Predictions of a model fitted to DFT.

1. CrTe$_3$ (P2$_1$/c), chromium-on-tellurium antisite defect (Cr$_\text{Te}$): ML-DD-RSH-CAM (remark: further charges may be stable) charge-state transition level (0/+) referenced to the VBM 0.1 eV
2. Cu$_2$S (Pn$\bar{3}$m), chlorine dopant on a sulfur site (Cl$_\text{S}$): ML-DD-RSH-CAM (remark: further charges may be stable) charge-state transition level (0/+) referenced to the VBM 1.7 eV